According to ML-r2SCAN with HSE06's shift, amorphous (SiO<sub>2</sub>)<sub>0.795</sub>(B<sub>2</sub>O<sub>3</sub>)<sub>0.127</sub>(Al<sub>2</sub>O<sub>3</sub>)<sub>0.048</sub>(K<sub>2</sub>O)<sub>0.03</sub> (remark: a learned potential made the glass; this method failed a lab check) has a predicted Tauc gap of 7.60 eV. According to an ML model of the study of adsorption in HSE06+D4 (starting from r2SCAN+rVV10's structures), the (21-30) surface plane of hexagonal RbSc<sub>3</sub>Te<sub>4</sub> in P6<sub>3</sub>/mmc has an adsorption energy of S by HSE06+D4 of -2.17 eV.